These calculated values have been blurred a little, so none is exact.

Within the approximate HSE06 hybrid DFT approximation, the acceptor level (0/−1) below E_c for the S_As–Cu_Ga pair in GaAs takes the value 0.51 eV.
The barrier height for electrons going from Ag2SeO4 to BiScO3 obtained with approximate r2SCAN+rVV10 with HSE06 band edges for monoclinic BiScO3 (010) on top of orthorhombic Ag2SeO4 (011) is 1.4 eV.
We consider In0.125Ga0.875As0.25P0.75/Al0.6875Ga0.3125As on GaAs(001), for which the approximate HSE06 + SOC barrier height for holes going from In0.125Ga0.875As0.25P0.75 to Al0.6875Ga0.3125As is about 0.0 eV.
The predicted conduction-edge offset (barrier for electrons) for the a-Sc0.9La0.1O1.5/GaN interface (remark: a learned potential made the glass; this method failed a lab check: barrier for electrons), using approximate r2SCAN with hybrid band edges, is 1.84 eV.
If approximate r2SCAN meta-GGA is used for Pd migration by the interstitial mechanism in Cu2O (Pn-3m, cuprite, charge 0), the resulting E_mig for 3D diffusion is about 0.36 eV.
Estimated barrier height for holes going from YScO3 to KNbO3 for perovskite YScO3 (001) on top of orthorhombic KNbO3 (010) (approximate r2SCAN+rVV10 with HSE06 band edges): 0.4 eV.
For the pair binding energy (positive if bound) for neutral defects of the Sr_Hf–Al_Hf pair in polar orthorhombic HfO2 (No. 29) (remark: the host may rearrange around Al_Hf–Sr_Hf(0)), approximate HSE06 hybrid DFT yields about 0.9 eV.
System: In replacing Al or Ga at the interface of Al0.25Ga0.75As grown on GaAs(001) (2D concentration of 1.56×10¹⁴ atoms per cm²); functional: approximate HSE06 hybrid DFT; substitutional impurity energy on the gallium site in the second atomic plane of Al0.25Ga0.75As, referenced to the principal interface site: 0.07 eV.
Here the barrier height for holes going from Mo0.25W0.75Se2 to ZrSSe for a bilayer with ZrSSe on top of W0.75Mo0.25Se2 (remark: this method failed a lab check: barrier for holes) is given by approximate r2SCAN+rVV10 with HSE06 band edges as about 0.73 eV.
The approximate LDA (Quantum ESPRESSO, on a learned potential's structure) data give the segregation energy per defect for a Σ11(113) grain boundary in Ir with H in hole 1 and H in hole 2 and F for its roomy atom and B for its tight atom, in a 2-fold cell as -0.6 eV.
For sample 8 of the Si/amorphous Ti0.50Si0.50 junction with Si replaced by Se at site 13 of the film (neighbour shell of 6 Ti and 1 Si), approximate r2SCAN (VASP, unrelaxed, k points: 2) gives the electron barrier height shift as 0.06 eV.
